# A fitted model's guesses for known or invented materials

With ML-r²SCAN, we obtain for the (102) surface of potassium strontium lead iodide K2SrPb3I10 (I4/mcm) an ionisation energy of 6.11 eV.

Calculations on the (100) surface of Li2GeTe2S (Cmc21) with ML-r²SCAN yield an ionisation energy of 5.45 eV.